Machine-learning estimates for real and hypothetical materials (not first-principles results)

a-Hf0.65W0.35O0.94N0.94 | ML-r²SCAN+rVV10 (remark: a learned potential made the glass) | energy of formation -2.2 eV/atom
amorphous Si64C30H6 at 2.149 g/cm³ | ML-r²SCAN+rVV10 (remark: a learned potential made the glass) | energy of formation 0.3 eV/atom
amorphous 71ZrO2·29BaO | ML-r²SCAN+rVV10 (remark: a learned potential made the glass) | energy of formation -3.6 eV/atom
amorphous 32.5In2O3·37.1SnO2·30.5ZrO2 | ML-r²SCAN+rVV10 (remark: a learned potential made the glass) | energy of formation -2.2 eV/atom
a-In9As32S59 | ML-r²SCAN+rVV10 (remark: a learned potential made the glass) | energy of formation -0.2 eV/atom
a-Al0.53La0.47O0.673N0.551 | ML-r²SCAN+rVV10 (remark: a learned potential made the glass) | energy of formation -2.5 eV/atom
a-C82H18 (at.%, density 2.206 g/cm³) | ML-r²SCAN+rVV10 (remark: a learned potential made the glass) | energy of formation 0.4 eV/atom
a-Si31Sb36Te28Se5 | ML-r²SCAN+rVV10 (remark: a learned potential made the glass) | energy of formation 0.1 eV/atom